| Crystal | Method | Remark | Result |
|---|---|---|---|
| film of NaCl(100) on MoO₃(100) | ML-r2SCAN+rVV10 with HSE06 band edges | - | conduction band offset (NaCl relative to MoO₃) 5.1 eV |
| film of NaYS₂(101̄4) on RbHoS₂(112̄0), lattice match 2 | ML-r2SCAN+rVV10 with HSE06 band edges | 4f levels left out | conduction band offset (NaYS₂ relative to RbHoS₂) -0.2 eV |
| Fm-3m LiF(100) on R-3m RbLaSe2(0001) | ML-r2SCAN+rVV10 with HSE06 band edges | - | conduction band offset (LiF relative to RbLaSe₂) 1.9 eV |
| P63/mmc BN(0001) on Fm-3m K2O(111) | ML-r2SCAN+rVV10 with HSE06 band edges | - | conduction band offset (BN relative to K₂O) -1.4 eV |